# Surrogate-model predictions for real and hypothetical materials (not simulated directly)

When the (101) surface of tetragonal Pt₃Ga intermetallic (P4/mbm, tetragonal) is calculated with an ML model of the study of adsorption in HSE06+D4 (starting from r2SCAN+rVV10's structures), the energy change on oxygen adsorption using the HSE06 hybrid functional with Grimme's D4 dispersion is 1.26 eV. When the (100) surface of ScZr6C8 (Fm-3m) is calculated with ML-r2SCAN meta-GGA, the r2SCAN E_ad(CO) is -2.44 eV. When the (001) surface of tetragonal PdCu₃Ga₈ intermetallic (P4/mmm, tetragonal) is calculated with ML-r2SCAN meta-GGA, the ΔE_H* (r2SCAN) is 0.08 eV. When the (001) surface of monoclinic RuCuSb₆ (ruthenium copper antimonide) (C2/m, monoclinic) is calculated with ML-RPBE, the energy of hydrogen adsorption with the revised Perdew–Burke–Ernzerhof (RPBE) functional is 0.00 eV. When the (010) surface of orthorhombic Th₂Co₂Ta intermetallic (Cmmm, orthorhombic) is calculated with ML-RPBE, the energy of carbon adsorption with the revised Perdew–Burke–Ernzerhof (RPBE) functional is 1.63 eV. We ran an ML model of the study of adsorption in HSE06 (starting from r2SCAN's structures) on the (013) surface of TaCo2Y4 (Immm) and found that its F adsorption energy (HSE06) is -3.02 eV. When the (121) surface of orthorhombic Ca₂Ti₃V₂O₁₁ (calcium titanium vanadium oxide) (Immm, orthorhombic) is calculated with ML-RPBE, the energy of hydrogen adsorption with the revised Perdew–Burke–Ernzerhof (RPBE) functional is -0.18 eV. When the (101̄0) surface of hexagonal IrSn intermetallic (P6₃/mmc, hexagonal) is calculated with an ML model of the study of adsorption in HSE06 (starting from r2SCAN's structures), the E_ads of CO (HSE06) is -1.86 eV. We ran ML-RPBE on the (101̄) surface of monoclinic NiPdGe₂ (nickel palladium germanide) (P2₁/m, monoclinic) and found that its energy of carbon adsorption with the revised Perdew–Burke–Ernzerhof (RPBE) functional is 3.50 eV. When the (101̄2) surface of trigonal Ca₂Pt₄CuP₃ (calcium platinum copper phosphide) (P3̄m1, trigonal) is calculated with ML-RPBE, the energy of adsorption of CO (GGA-RPBE) is -0.93 eV. When the (112̄0) surface of hexagonal Cu₂Ge (copper germanide) (P6₃/mmc, hexagonal) is calculated with an ML model of the study of adsorption in HSE06+D4 (starting from r2SCAN's structures), the energy change on hydrogen adsorption using the HSE06 hybrid functional with Grimme's D4 dispersion is -0.14 eV. We ran an ML model of the study of adsorption in HSE06 (starting from r2SCAN+rVV10's structures) on the (110) surface of CsZnCoF6 (Imma) and found that its H adsorption energy (HSE06) is -1.06 eV. When the (001) surface of tetragonal CuPd₅Si (copper palladium silicide) (P4/mmm, tetragonal) is calculated with ML-r2SCAN meta-GGA, the ΔE_H* (r2SCAN) is -0.45 eV. We ran ML-r2SCAN meta-GGA on the (111) surface of La3Y3Au4 (Amm2) and found that its ΔE_S* (r2SCAN) is -3.77 eV. When the (010) surface of monoclinic Tm₅SnS₅ (thulium tin sulfide) (C2/m, monoclinic) is calculated with ML-RPBE, the energy of nitrogen adsorption with the revised Perdew–Burke–Ernzerhof (RPBE) functional is 0.15 eV. We ran an ML model of the study of adsorption in HSE06 (starting from r2SCAN's structures) on the (001) surface of tetragonal LaNiSb₂ (lanthanum nickel antimonide) (P4/nmm, tetragonal) and found that its O adsorption energy (HSE06) is -0.72 eV.